Pt3Sn/c-BN(110) Schottky contact / ML-r²SCAN with HSE06 band edges (remark: this method failed a lab check) / φ_Bn 2.79 eV
film of crystalline Ti3NiN4 on a-Al2O3, interfacial oxygen 7 nm⁻² / ML-DFT (r2SCAN) (remark: a learned potential made the glass; this method failed a lab check) / Φ_m,eff 5.82 eV
LaY4S6 (P4/mmm), (001) surface / ML-RPBE / RPBE adsorption energy of N 0.44 eV
C8H12N2S4 (Cc) / ML-r²SCAN and r²SCAN+rVV10 / static relative permittivity 4.09
barium strontium tin sulfide BaSr12Sn3S23 (I2_12_12_1) / ML-DFT (r2SCAN) (remark: without LO-TO splitting) / highest Γ-point phonon frequency 421 cm-1
Ba2In7Ga intermetallic (P-4m2), (001) slab / ML-RPBE / E_ads of CO (RPBE) -0.29 eV
lanthanum titanium zirconium nitride LaTi2ZrN5 (Cmcm), (130) slab / ML-DFT (r2SCAN) / IP 3.61 eV
Tb2Au2In intermetallic (P4/mbm), (201) slab / ML-DFT (r2SCAN) / N adsorption energy (r2SCAN) -0.98 eV